ML estimates

With ML-HSE06 with spin–orbit coupling, we obtain for the In₀.₇₅Al₀.₂₅As₀.₂₅P₀.₇₅/GaAs₀.₇₅Sb₀.₂₅ interface grown on GaAs(001) (remark: this method failed a lab check) an electron barrier from the first layer into the second of -0.1 eV. Calculations on amorphous Si56Mg28P16 oxide with ML-r2SCAN with HSE06's shift (remark: a learned potential made the glass; this method failed a lab check) yield a predicted Tauc gap of 6.7 eV. With an ML model of a dielectric-dependent hybrid with spin–orbit coupling, we obtain for Ba0.5Sr0.5Hf0.25Ti0.75O3/KTaO3 on Ca0.5Pb0.5Sn0.5Ti0.5O3(001) (remark: this method failed a lab check) an electron barrier from the first layer into the second of 0.0 eV. With ML-r2SCAN+rVV10, we obtain for Cd₄TeSe₃ (101) (Cm) a surface energy of 0.4 J/m². Calculations on C12H15ClO3 (P21) with ML-r2SCAN yield an electronic permittivity by r2SCAN of 2.6. Calculations on La₆CSe₃S₂ (C2/m) with ML-r2SCAN+rVV10 yield a plasma frequency of 3.4 eV. With ML-r2SCAN with HSE06's shift, we obtain for non-crystalline Al₀.₃₃Zr₀.₂₇Hf₀.₂₁Si₀.₁₉O₁.₈₃₅ (remark: a learned potential made the glass; this method failed a lab check) a predicted Tauc gap of 5.5 eV. Calculations on P4/nmm SmSF(001) on I4/mmm K2HgO2(001) with ML-r2SCAN+rVV10 with HSE06 band edges (remark: 4f levels left out) yield a valence offset (film less substrate) of -1.7 eV. Calculations on P213 PtAl(100) on P-3m1 Ge2Sb2Te5(0001) with ML-r2SCAN+rVV10 with HSE06 band edges (remark: this method failed a lab check) yield an electron barrier of 0.0 eV. With ML-r2SCAN, we obtain for LiN3 (C2/m) (at 300 K) an isotopically pure lattice thermal conductivity of 2.3 W/(m K). Calculations on an interstitial H atom (Hᵢ) in barium monoxide (BaO) (Fm3̄m) with an ML model of the study of a defect (r2SCAN, against HSE06's band edges) (remark: further charges may be stable) yield a defect's formation energy in mid-gap, under the growth that favours it of 0.4 eV. Calculations on Ti₂LiAg₃O₆ (131) (C2/m) with ML-r2SCAN yield an ionization energy of 5.6 eV. With ML-HSE06, we obtain for Sr-site Y (YSr) in Ga₂Sr₃O₆ (I4/mmm) (remark: further charges may be stable) a transition level above valence band (+1/0) of 2.9 eV. Calculations on the Si₀.₇₈₁₂₅Ge₀.₂₁₈₇₅/Si₀.₈₇₅Ge₀.₁₂₅ interface grown on Si₀.₇₅Ge₀.₂₅(001) with ML-HSE06 with spin–orbit coupling (remark: this method failed a lab check) yield a hole barrier from the first layer into the second of 0.1 eV. With ML-RPBE, we obtain for the (100) surface of Ga2ZrSe3 (P21/m) an adsorption energy of COOH by RPBE of 0.5 eV. Calculations on non-crystalline HfLuOxNy (Hf:Lu = 57:43, O:N = 50:50) with ML-r2SCAN with HSE06's shift (remark: a learned potential made the glass; this method failed a lab check) yield a predicted Tauc gap of 3.2 eV. With ML-r2SCAN, we obtain for MgTeO₄ (P2/c) an electron effective mass of 0.4 electron masses. Calculations on Ag₂GeSbS₄ (110) (Pbam) with ML-RPBE yield an adsorption energy of H by RPBE of 0.3 eV. Calculations on Fm-3m NaCl(100) on P42/mnm SnO2(100), fit 3 with ML-r2SCAN+rVV10 with HSE06 band edges yield a valence offset (film less substrate) of 0.5 eV. Calculations on Cu₂GeO₄ (Fd3̄m) with ML-r2SCAN, quasi-harmonic to first order yield a mean linear thermal expansion at 300 K by r2SCAN of 7 10⁻⁶/K. With an ML model of a dielectric-dependent hybrid with spin–orbit coupling, we obtain for LaScO3/SrSn0.25Ti0.75O3 on Sr0.5Pb0.5Hf0.5Sn0.5O3(001) (remark: this method failed a lab check) an electron barrier from the first layer into the second of -2.4 eV. With ML-r2SCAN, we obtain for Ca₂LiNaH₆ (Fm3̄m) a predicted band gap of 2.9 eV. With ML-r2SCAN, we obtain for UTlBr₆ (112̄0) (R3̄) an adsorption energy of F by r2SCAN of 0.6 eV. With ML-r2SCAN+rVV10 with HSE06 band edges, we obtain for the aragonite-type LaBO₃(101)/ferroelectric orthorhombic ZrO₂(100) heterojunction a valence offset (film less substrate) of 0.3 eV.